Estimated by a model fitted to DFT

orthorhombic Au2O3 (110)/cubic ZnSe (110) interface | ML-r2SCAN+rVV10 | work of interfacial separation: 1.84 J/m2
AlB2-type ThNi2 (0001)/orthorhombic Nb2C (011) interface | ML-r2SCAN+rVV10 | work of interfacial separation: 3.98 J/m2
cubic YbHg (111)/cubic Fe (100) interface | ML-r2SCAN+rVV10 | work of interfacial separation: 2.14 J/m2
P42/mnm V8N(100) on Pm-3m AuZn(100) | ML-r2SCAN+rVV10 | work of interfacial separation: 3.65 J/m2
P42/mnm IrO2(110) on Fm-3m CoSi2(111) | ML-r2SCAN+rVV10 | work of interfacial separation: 3.19 J/m2
hexagonal AuSn (0001)/hexagonal close-packed Os (0001) interface | ML-r2SCAN+rVV10 | work of interfacial separation: 3.13 J/m2
Cd(0001) on ThO2(111) (fluorite structure) | ML-r2SCAN+rVV10 (remark: this method failed a lab check: a work of adhesion's change between two substrates) | work of separation (WoS): 0.48 J/m2
tetragonal Ti3Ge (110)/face-centered cubic Th (100) interface | ML-r2SCAN+rVV10 | work of interfacial separation: 2.67 J/m2
cubic LuPd (111)/hexagonal Tm (0001) interface | ML-r2SCAN+rVV10 | work of interfacial separation: 2.9 J/m2
body-centered cubic Nb (110)/γ-Ni (111) interface | ML-r2SCAN+rVV10 | work of interfacial separation: 4.81 J/m2
cubic SrO (100)/rhombohedral Cs2O (0001) interface | ML-r2SCAN+rVV10 | work of interfacial separation: 0.23 J/m2
body-centered cubic Na (110)/monoclinic Ga2O3 (100) interface | ML-r2SCAN+rVV10 (remark: this method failed a lab check: work of separation) | work of interfacial separation: 0.79 J/m2